Q: What does ML-DFT-r2SCAN give for a-Ir73Al17Zr10 (at.%) (remark: a learned potential made the glass; the modulus is about 15% above a fully relaxed glass's)?
A: The Young modulus is 170 GPa.

Q: What does ML-DFT-r2SCAN give for Ag2 Cl8 F5 Na3 Ru1 Zn2 in P-1?
A: The effective mass of a hole (m*h) is 5 m_0.

Q: What does ML-DFT-r2SCAN give for amorphous Co72B17Zr11 (remark: a learned potential made the glass)?
A: The density (d) is 8.1 g/cm3.

Q: What does ML-r²SCAN with HSE06 band edges give for the interface between Y2C and GaN(0001) (remark: this method failed a lab check)?
A: The Schottky barrier to the conduction band is 0.9 eV.

Task: estimate the ML-r²SCAN+rVV10 result for the RuAl(110)–Al-terminated Nb2AlC(0001) interface (remark: this method failed a lab check).
Answer: ideal work of separation 4.2 J/m^2

Q: What does ML-r²SCAN+rVV10 give for amorphous Zn58In26La16 oxide (remark: a learned potential made the glass)?
A: The Young modulus is 91 GPa.

Task: estimate the ML-DFT-r2SCAN result for Ag2ZnSnS4 (silver zinc tin sulfide) in I-4.
Answer: ε_inf 6.8

Task: estimate the ML-DFT-r2SCAN result for O14 P2 Ti3 W1 in P1 (remark: without LO-TO splitting).
Answer: top zone-centre optical mode 1158 1/cm

Task: estimate the ML-r²SCAN+U result for Ag3 Cl8 Na3 Zn1 in R-3m.
Answer: effective mass of a hole (m*h) 3.1 m_0

Q: What does ML-DFT-HSE06 give for a vacancy on the oxygen sublattice (VO) in Ca1 O6 S2 Sr1 in Pmc21 (remark: further charges may be stable)?
A: The ε(+1/0) − Ev is 2.1 eV.

Task: estimate the ML-r²SCAN+rVV10 result for Cs1 O4 Rb1 Sc2 in P-1.
Answer: effective mass of electrons 0.6 m_0

Q: What does ML-r²SCAN+rVV10 give for the Cu(111)–β-silicon nitride-type Si3N4(10−10) interface (remark: this method failed a lab check)?
A: The ideal work of separation is 1.9 J/m^2.

Q: What does ML-DFT-r2SCAN give for the (21-30) face of Nb2 Rh3 Si1 in P63/mmc?
A: The vacuum work function is 4.3 eV.

Q: What does ML-r²SCAN+rVV10 give for Fm-3m Al(100) on P42/mnm Ti2N(210) (remark: this method failed a lab check)?
A: The ideal work of separation is 3.1 J/m^2.

Task: estimate the ML-r²SCAN+rVV10 result for a neutral vacancy on the selenium sublattice (VSe) in In4 Se5 Zn1 in P-3m1 (Se-rich regime).
Answer: E_form 2.4 eV

Q: What does ML-DFT-r2SCAN give for La1 O11 Os2 Sr4 in Pnn2?
A: The effective mass of electrons is 9 m_0.